Q: What does ML-r2SCAN give for Na5Si3 in P6_3/mcm?
A: The resistivity ρ at 300 K is 72 μΩ-cm.

Q: What does ML-r2SCAN give for Au2Bi2Mg4C in P2_1/m?
A: The resistivity ρ at 300 K is 35.3 μΩ-cm.

Q: What does ML-PBEsol + spin-orbit coupling give for Ag2NiMg6 in P-62m?
A: The resistivity ρ at 300 K is 9.6 μΩ-cm.

Task: estimate the ML-PBEsol + spin-orbit coupling result for CaNiSn in P63/mmc.
Answer: resistivity ρ at 300 K 28.2 μΩ-cm

Q: What does ML-PBEsol + spin-orbit coupling give for AsAu in Fm-3m?
A: The resistivity ρ at 300 K is 13.5 μΩ-cm.

Task: estimate the ML-r2SCAN result for Ga4Cr6Mg in P-6m2.
Answer: resistivity ρ at 300 K 82 μΩ-cm

Task: estimate the ML-r2SCAN result for Zr2ScSb2 in P4/mbm.
Answer: resistivity ρ at 300 K 53 μΩ-cm

Task: estimate the ML-PBEsol + spin-orbit coupling result for Au2Pt18Ir3Ni in I4/mmm.
Answer: resistivity ρ at 300 K 27.0 μΩ-cm

Task: estimate the ML-r2SCAN result for Ba2CuSiNiSn in Cmc2_1.
Answer: resistivity ρ at 300 K 62 μΩ-cm

Task: estimate the ML-r2SCAN result for Sr16CaZn7Rh8 in R32.
Answer: resistivity ρ at 300 K 74 μΩ-cm

Task: estimate the ML-PBEsol + spin-orbit coupling result for Pd3Zr2 in Cmcm.
Answer: resistivity ρ at 300 K 39.2 μΩ-cm

Task: estimate the ML-r2SCAN result for ZnRh2Sr2 in Immm.
Answer: resistivity ρ at 300 K 18.0 μΩ-cm